Note: every value here is a machine-learned estimate of the named method's result; none was calculated or measured. Some random noise has been added.

With exchange and correlation described by ML-HSE06, the binding energy (separated minus paired, all defects neutral) for SiGe, ordered as zinc blende (the real alloy is random) containing the N_Ge substitutional defect and the Co_i defect as nearest neighbours is 2.26 eV.
The ML-r2SCAN number for the segregation energy of the H_i defect in the interfacial region of Re/Ge(110) (remark: an idealized interface) is about -1.4 eV.
Within ML-HSE06, the binding energy (drop in energy from two distant neutral defects to one neutral pair) for the Mo_i defect and Fe on the B sublattice in adjacent positions in the BN (F-43m) lattice comes to 1.81 eV.
As for an interface between CoSi (FeSi type) and SiGe(001) containing P at a site normally held by Si (remark: an idealized interface), the best-site segregation energy (interface minus semiconductor interior) with ML-r2SCAN comes out at -0.3 eV.
The entry for rock salt-type VC(001) coated with Bi(0001), with 2.9e14 atoms/cm² of F at the boundary (remark: not checked against measurements) records the ML-r2SCAN separation energy per unit area (after relaxation, impurity kept on the side that minimizes the energy) as about 0.1 J/m².
We consider a complex of Ge occupying one In site and a single Ta interstitial at nearest-neighbour separation in bixbyite In2O3, for which the ML-HSE06 defect binding energy (pair and separate parts all uncharged, positive means bound) is 0.8 eV.
What does ML-r2SCAN give for the interface segregation energy (referenced to the dopant inside the semiconductor, negative if the best interface site attracts it) of interstitial Pt at the plane of contact between amorphous Lu0.8Ti0.2O1.6 and Si(001) (remark: an idealized interface; a learned potential made the glass)? 0.0 eV.
For RuAl(110) in contact with rhombohedral oxyfluoride-type YOF(0001) across an interface containing H at 0.75 monolayer coverage (remark: this method failed a lab check: a work of adhesion's change between two substrates), we find the ML-r2SCAN+rVV10 interfacial work of separation to be about 0.4 J/m2.
Evaluating the work of separation (relaxed separated slabs minus the joined interface, per unit area, with the impurity on its preferred side) for Rh(111) deposited over 5.7 atoms/nm² of C on SiO2(111) (α-cristobalite structure) (remark: not checked against measurements) with ML-r2SCAN gives about 0.4 J/m2.
The work of separation (relaxed separated slabs minus the joined interface, per unit area, with the impurity on its preferred side) obtained with ML-r2SCAN for NiAl(110) deposited over 8.5e14 Al atoms per square centimetre on WSi2(001) (molybdenum disilicide structure) (remark: not checked against measurements) is 2.2 J/m2.
